Compound, Functional, Remark, Formation energy [eV/atom]
"Al–W–Si glass (15 at.% Al, 13 at.% W and 72 at.% Si)", ML-DFT-r2SCAN, a learned potential made the glass, 0.20
amorphous C56H27Si10O7 at 2.259 g/cm³, ML-r2SCAN+rVV10, a learned potential made the glass, -0.07
Si0.48P0.36K0.16Ox glass, ML-r2SCAN+rVV10, a learned potential made the glass, -2.67
Ga0.47Zr0.37La0.09Ti0.07Ox glass, ML-r2SCAN+rVV10, a learned potential made the glass, -2.95
Si0.54La0.2Y0.16Al0.1Ox glass, ML-r2SCAN+rVV10, a learned potential made the glass, -3.33
amorphous Al64Nb36, ML-DFT-r2SCAN, a learned potential made the glass, -0.13
"Si-La-Bi-O-N glass (cation ratio Si:La:Bi = 81:16:3, N/(N+O) = 0.47)", ML-r2SCAN+rVV10, a learned potential made the glass, -2.13
HfWInOx glass (Hf:W:In = 86:9:5), ML-r2SCAN+rVV10, a learned potential made the glass, -3.46
amorphous B49H30N21 at 1.387 g/cm³, ML-r2SCAN+rVV10, a learned potential made the glass, -0.39
"silicon-carbon glass (11 at.% Si and 89 at.% C, 2.468 g/cm3)", ML-r2SCAN+rVV10, a learned potential made the glass, 0.57
"Si-Al-O-N glass (cation ratio Si:Al = 65:35, N/(N+O) = 0.33)", ML-r2SCAN+rVV10, a learned potential made the glass, -2.33
"Ge–Te–S glass (10 at.% Ge, 79 at.% Te and 11 at.% S)", ML-r2SCAN+rVV10, a learned potential made the glass, 0.07
WAlSiOx glass (W:Al:Si = 83:12:5), ML-r2SCAN+rVV10, a learned potential made the glass, -2.33
"B-Al-Ca-O-N glass (cation ratio B:Al:Ca = 49:29:22, N/(N+O) = 0.7)", ML-r2SCAN+rVV10, a learned potential made the glass, -1.74
"In–As–Se glass (32 at.% In, 30 at.% As and 38 at.% Se)", ML-r2SCAN+rVV10, a learned potential made the glass, -0.32
amorphous Co49Hf28Al23, ML-DFT-r2SCAN, a learned potential made the glass, -0.22
"In–Ge–As glass (11 at.% In, 74 at.% Ge and 15 at.% As)", ML-r2SCAN+rVV10, a learned potential made the glass, 0.11
glassy Ga–Sb (65 at.% Ga and 35 at.% Sb), ML-r2SCAN+rVV10, a learned potential made the glass, 0.08
Pb0.48W0.41Te0.11Ox glass, ML-r2SCAN+rVV10, a learned potential made the glass, -1.91
B0.72Al0.16Zr0.06Ge0.06Ox glass, ML-r2SCAN+rVV10, a learned potential made the glass, -2.63
amorphous As21Ge11Si9Se59, ML-r2SCAN+rVV10, a learned potential made the glass, -0.18
amorphous Au61Ta35Ba4 oxide, ML-r2SCAN+rVV10, a learned potential made the glass, -1.87
amorphous Sc61Ti39 oxide, ML-r2SCAN+rVV10, a learned potential made the glass, -3.61
"silicon-carbon-nitrogen glass (42 at.% Si, 45 at.% C and 13 at.% N, 2.359 g/cm3)", ML-r2SCAN+rVV10, a learned potential made the glass, 0.14